1. tetragonal Sc₃AlNi₂ [P4/mmm, no. 123]: ML-DFT (r2SCAN) imaginary part of the interband dielectric function at 1 eV 18.1
2. trigonal Al₁₀ZnCu [P3̄, no. 147]: ML-DFT (r2SCAN) imaginary part of the interband dielectric function at 1 eV 82
3. Zr4AgBi2 [Cmcm]: ML-DFT (r2SCAN) imaginary part of the interband dielectric function at 1 eV 31.4
4. orthorhombic LaNiAl₄ [Cmcm, no. 63]: ML-DFT (r2SCAN) imaginary part of the interband dielectric function at 1 eV 38.8